Machine-learning estimates, not calculations

Pm-3n Nb3Pt(100) with a Pm-3m TbMg(100) overlayer
functional: ML-estimated r²SCAN+rVV10
W_sep: 3.45 J m⁻²

Immm RbO(011) with a R-3m As(0001) overlayer
functional: ML-estimated r²SCAN+rVV10
remark: this method failed a lab check: work of separation
W_sep: 0.32 J m⁻²

P3121 AlPO4(0001) with a P63/mmc V2AlC(0001) overlayer
functional: ML-estimated r²SCAN+rVV10
remark: this method failed a lab check: work of separation
W_sep: 2.35 J m⁻²

Fm-3m Li2S(110) with a Fm-3m Cs2PtCl6(110) overlayer
functional: ML-estimated r²SCAN+rVV10
W_sep: 0.24 J m⁻²

R-3m Bi2GeTe4(0001) on I4/mcm KInTe2(100)
functional: ML-estimated r²SCAN+rVV10
W_sep: 0.23 J m⁻²

P63/mmc Ti2AlN(10-10) on P42/mnm MgF2(100)
functional: ML-estimated r²SCAN+rVV10
remark: this method failed a lab check: work of separation
W_sep: 0.68 J m⁻²

Pnma CaSnO3(001) with a P21/c Ca3WO6(010) overlayer
functional: ML-estimated r²SCAN+rVV10
W_sep: 2.66 J m⁻²

P63/mmc Ru(0001) with a P63/mmc ZrNi3(0001) overlayer
functional: ML-estimated r²SCAN+rVV10
W_sep: 5.24 J m⁻²

Pnnm Pd2B(010) with an I-42m V3S(100) overlayer
functional: ML-estimated r²SCAN+rVV10
W_sep: 2.98 J m⁻²

Pnnm NiSb2(010) with a Cmcm Hf3AlN(001) overlayer
functional: ML-estimated r²SCAN+rVV10
W_sep: 2 J m⁻²

I-42m Cu2CdGeTe4(110) with a P-31m Ta2N(11-2-1) overlayer
functional: ML-estimated r²SCAN+rVV10
remark: this method failed a lab check: work of separation
W_sep: 1.89 J m⁻²

P6222 NbSi2(0001) with a P42/mnm MoO2(101) overlayer
functional: ML-estimated r²SCAN+rVV10
W_sep: 2.55 J m⁻²